Estimated by a model fitted to DFT

* monoclinic zirconia in P21/c, iodine–copper defect pair (I_O–Cu_i): ML-HSE06 Eb (> 0 is attractive) for neutral defects 1.17 eV
* gallium antimonide, diffusion of interstitial argon, q=0: surrogate r²SCAN migration barrier 0.97 eV
* silicon carbide in F-43m, diffusion of interstitial indium, 3C, q=+3: estimated r²SCAN migration barrier 3.3 eV
* monoclinic hafnium oxide in P21/c, silver–potassium defect pair (AgHf–KHf): ML-HSE06 (remark: shallow levels aren't counted) (4−/5−) thermodynamic transition level above the valence band edge 2.79 eV
* Sc2O3 in Ia-3, N migration by the interstitial mechanism, bixbyite, charge +1: ML-estimated r²SCAN migration barrier 1.49 eV
* C in Fd-3m, O on C's site next to interstitial C: ML-predicted HSE06 Eb (> 0 is attractive) for neutral defects 5.34 eV
* silicon, phosphorus–lithium defect pair (P_Si–Li_i): ML-predicted HSE06 Eb (> 0 is attractive) for neutral defects -0.01 eV
* zinc-blende GaAs in F-43m, N on As's site next to W on Ga's site: ML-estimated HSE06 (remark: shallow levels aren't counted) (+/0) thermodynamic transition level above the valence band edge 0.94 eV
* aluminum nitride, boron–beryllium defect pair (B_Al–Be_i): ML-predicted HSE06 (remark: shallow levels aren't counted) (2+/0) thermodynamic transition level above the valence band edge 3.8 eV
* zinc selenide, diffusion of interstitial phosphorus, q=-1: ML-estimated r²SCAN migration barrier 0.83 eV
* 2H-WS2 in P63/mmc, Ti on W's site next to interstitial Mn: ML-HSE06 Eb (> 0 is attractive) for neutral defects 3.41 eV
* bixbyite indium oxide in Ia-3, hafnium–vacancy defect pair (HfIn–VO): estimated HSE06 Eb (> 0 is attractive) for Hf_In^+ + V_O^+ + e⁻ ⇌ (Hf_In–V_O)^+ -0.56 eV
* HZO in Pc, magnesium–iron defect pair (Mg_Hf–Fe_i), ordered alloy: estimated HSE06 Eb (> 0 is attractive) for Mg_Hf^2- + Fe_i^3+ ⇌ (Mg_Hf–Fe_i)^+ 2.07 eV
* fluorite ceria, vacancy–hydrogen defect pair (V_Ce–H_i): ML-predicted HSE06 Eb (> 0 is attractive) for V_Ce^0 + H_i^+ ⇌ (V_Ce–H_i)^+ 1.08 eV
* rutile titanium dioxide, fluorine–magnesium defect pair (FO–MgTi): estimated HSE06 (remark: shallow levels aren't counted) (−/2−) thermodynamic transition level above the valence band edge 3.19 eV
* ZnTe (zinc telluride), diffusion of Zn-site B via Zn vacancies, singly negative: ML-HSE06 migration barrier 1.99 eV
* gallium nitride, potassium–scandium defect pair (KGa–ScGa): estimated HSE06 Eb (> 0 is attractive) for neutral defects 0.18 eV
* 2H-molybdenum disulfide, tantalum–manganese defect pair (Ta_Mo–Mn_i): ML-estimated HSE06 (remark: shallow levels aren't counted) (+/0) thermodynamic transition level above the valence band edge 1.27 eV
* corundum (alumina), carbon–fluorine defect pair (C_O–F_i): ML-estimated HSE06 Eb (> 0 is attractive) for C_O^2+ + F_i^- ⇌ (C_O–F_i)^+ 3.1 eV
* zinc oxide, diffusion of interstitial vanadium, q=+5: ML-estimated r²SCAN migration barrier 1.54 eV
* α-tin monoxide in P4/nmm, boron–sodium defect pair (BSn–NaSn): ML-estimated HSE06 Eb (> 0 is attractive) for B_Sn^+ + Na_Sn^- ⇌ (B_Sn–Na_Sn)^0 0.67 eV
* rhombohedral LaAlO3 in R-3c, F on O's site next to S on O's site: estimated HSE06 Eb (> 0 is attractive) for F_O^+ + S_O^6+ ⇌ (F_O–S_O)^7+ -0.66 eV
* cubic yttrium oxide in Ia-3, strontium–lithium defect pair (Sr_Y–Li_i): estimated HSE06 Eb (> 0 is attractive) for Sr_Y^- + Li_i^+ ⇌ (Sr_Y–Li_i)^0 0.36 eV
* MgO in Fm-3m, Ag on Mg's site next to Sc on Mg's site: surrogate HSE06 Eb (> 0 is attractive) for Fermi level at the conduction band minimum 0.25 eV